Machine-learning estimates, not calculations

estimated r²SCAN+rVV10 predicts that cubic NbC(100) on top of orthorhombic MgSiN2(100) (remark: this method failed a lab check: work of separation) has a work of separation (WoS) of 1.55 J/m^2.
estimated r²SCAN+rVV10 predicts that cubic ThN(100) on top of tetragonal Ta2B(001) has a work of separation (WoS) of 2.77 J/m^2.
estimated r²SCAN+rVV10 gives tetragonal SnO(001) on top of orthorhombic HfGeTe4(010) a work of separation (WoS) of 0.24 J/m^2.
estimated r²SCAN+rVV10 gives trigonal Pr2O2S(0001) on top of cubic CaO(100) a work of separation (WoS) of 0.8 J/m^2.